Calculated results with some random noise added

crystal; symmetry; system; method; ΔEm ([0 0 1] direction) [eV]
GeO2; P4_2/mnm, no. 136; diffusion of interstitial vanadium, rutile, charge state +3, unpaired electrons: 2; approximate HSE06 hybrid DFT; 0.83